an ML model of a dielectric-dependent hybrid+SOC predicts that the interface of PbHfxTi1−xO3 (x = 0.75) with SrHfO3 on SrHfO3(001) (remark: this method failed a lab check) has a conduction band offset Ec(second layer) − Ec(first layer) of 1.90 eV.
an ML model of a dielectric-dependent hybrid+SOC predicts that Sr0.5Pb0.5HfO3/LaLuO3 on BiInO3(001) (remark: this method failed a lab check) has a conduction band offset Ec(second layer) − Ec(first layer) of 2.01 eV.
an ML model of a dielectric-dependent hybrid+SOC gives La0.5Y0.5Al0.25In0.75O3/SrZr0.25Sn0.75O3 on Ba0.5Pb0.5TiO3(001) (remark: this method failed a lab check) a conduction band offset Ec(second layer) − Ec(first layer) of -0.46 eV.
an ML model of a dielectric-dependent hybrid+SOC gives the interface of LaGaO3 with LaScO3 on NdGaO3(001) (remark: this method failed a lab check) a conduction band offset Ec(second layer) − Ec(first layer) of 0.52 eV.